Surrogate-model predictions

[ML-estimated HSE06] 3C-SiC (space group F-43m), Ga on C's site next to Ge on Si's site (remark: shallow levels aren't counted): trap level Et − Ev (-/0) = 1.27 eV